ML-r²SCAN+rVV10 gives a Ta3As2(103) slab in I4/mmm a surface energy of 1.73 J/m2.

ML-r²SCAN predicts that NaBC2H6 in Fmm2 has an electronic permittivity of 2.50.